At the ML-r²SCAN+rVV10 level, LaRhO3 (100) covered by Bi2GeTe4 (0001), fit 2 (remark: this method failed a lab check) shows a separation work of 0.7 J m-2.
At the ML-r²SCAN+rVV10 level, AgAlSe2 (101) covered by LiTl (110) (remark: this method failed a lab check) shows a separation work of 1.0 J m-2.